Values estimated by a neural network for possibly hypothetical materials (not simulated directly)

[ML-r²SCAN+U] BaTiV2O8 (space group P-3): hole mass (along c) = 4.3 m_e